Surrogate-model predictions

Calculations on a P4/mmm CoPt (100)/Aem2 Bi2TeO5 (100) junction with surrogate r2SCAN+rVV10 (remark: this method failed a lab check: work of separation) yield a work of separation of 1.23 J/m². With surrogate r2SCAN+rVV10, we obtain for a F-43m TiNiSn (110)/P3m1 CuScS2 (11-20) junction a work of separation of 1.69 J/m². Calculations on I-43d Cu15Si4(100) on P4/mmm MnAl(001) with surrogate r2SCAN+rVV10 yield a work of separation of 3.5 J/m². With surrogate r2SCAN+rVV10, we obtain for a P42/mnm MgF2 (110)/P63/mmc InGaO3 (10-10) junction a work of separation of 0.62 J/m². With surrogate r2SCAN+rVV10, we obtain for an I4/mmm TaNi2 (001)/P63/mmc Ti3SiC2 (10-12) junction a work of separation of 4.47 J/m². With surrogate r2SCAN+rVV10, we obtain for a Pnma SrNbO3 (010)/Pm-3m KZnF3 (100) junction (remark: this method failed a lab check: work of separation) a work of separation of 2.34 J/m². With surrogate r2SCAN+rVV10, we obtain for an I-42d AgGaTe2 (101)/F-43m AlP (110) junction a work of separation of 0.59 J/m². With surrogate r2SCAN+rVV10, we obtain for an Im-3m Li (111)/Pm-3m KMnF3 (100) junction (remark: this method failed a lab check: work of separation) a work of separation of 1.93 J/m².